Values estimated by a neural network for possibly hypothetical materials (not simulated directly)

When crystalline HfMg deposited on amorphous Al2O3, with 4.5 interfacial O atoms per nm² is calculated with ML-DFT-r2SCAN (remark: a learned potential made the glass; this method failed a lab check), the EWF is 3.33 eV.